Estimated by a model fitted to DFT

formula & method & remark & ideal work of separation (W_sep) [J/m^2] \\
\hline
Fm-3m Pt(111) on I-42m Zr3GeO8(101) & estimated r²SCAN+rVV10 & this method failed a lab check: work of separation & 1.59 \\
cubic TiN(100)/cubic LiBr(100) stack & estimated r²SCAN+rVV10 & this method failed a lab check: work of separation & 0.39 \\
rhombohedral CuCrO₂(11̄02)/cubic CdS(100) stack & estimated r²SCAN+rVV10 & - & 0.79 \\
hexagonal V₂AlC(101̄0)/cubic TaC(100) stack & estimated r²SCAN+rVV10 & - & 1.62 \\